1. La12ScCoIrRh [C2/m, monoclinic]: ML-r²SCAN+rVV10 intensity reflection coefficient at 550 nm 60.2 %
2. HfIrGeC [P4/nmm, tetragonal]: ML-r2SCAN meta-GGA intensity reflection coefficient at 550 nm 44.3 %
3. Pd7BAs2Ti2 [I4/mmm]: ML-r2SCAN meta-GGA intensity reflection coefficient at 550 nm 61.9 %
4. Y4Ir3Zn [Pmm2]: ML-r2SCAN meta-GGA intensity reflection coefficient at 550 nm 57.5 %
5. NdPt [Cmcm, orthorhombic]: ML-r2SCAN meta-GGA intensity reflection coefficient at 550 nm 45.7 %
6. La4Cu7Si6Sb2Pt [P-4m2]: ML-r2SCAN meta-GGA intensity reflection coefficient at 550 nm 52.4 %
7. HfTi5C6 [C2/m, monoclinic]: ML-r2SCAN meta-GGA intensity reflection coefficient at 550 nm 45.7 %
8. TaMnTc14 [Cmmm, orthorhombic]: ML-r2SCAN meta-GGA intensity reflection coefficient at 550 nm 64.5 %
9. HfTi5Si [P4/mmm]: ML-r2SCAN meta-GGA intensity reflection coefficient at 550 nm 52.9 %
10. LaGa3Zn [I4mm, tetragonal]: ML-r2SCAN meta-GGA intensity reflection coefficient at 550 nm 60.9 %
11. Y2Ge12IrPt3S6 [Pmm2, orthorhombic]: ML-r2SCAN meta-GGA intensity reflection coefficient at 550 nm 44.7 %
12. LaRuP5 [P4/mmm, tetragonal]: ML-r2SCAN meta-GGA intensity reflection coefficient at 550 nm 43.4 %
13. Sn4Pd5Pt5Se4 [P4/mmm]: ML-r2SCAN meta-GGA intensity reflection coefficient at 550 nm 53.4 %
14. SrCaCuGe3 [Fmmm, orthorhombic]: ML-r2SCAN meta-GGA intensity reflection coefficient at 550 nm 45.0 %
15. LaRhSb [P63/mmc, hexagonal]: ML-r²SCAN+rVV10 intensity reflection coefficient at 550 nm 40.7 %
16. Ba5SrZn6 [Cmmm, orthorhombic]: ML-r2SCAN meta-GGA intensity reflection coefficient at 550 nm 61.4 %